compound & symmetry & functional & estimated band gap [eV] \\
\hline
Ba2RhIrGa2 & I4/mcm & ML-DFT-r2SCAN & 0.00 \\
La2SF4 & P42/mnm & ML-r2SCAN+U & 4.10 \\
tetragonal Bi3Pd2Ga & No. 123 & ML-DFT-r2SCAN & 0.00 \\
rhombohedral Rb3CuS2 & No. 160 & ML-r2SCAN+rVV10 & 1.95 \\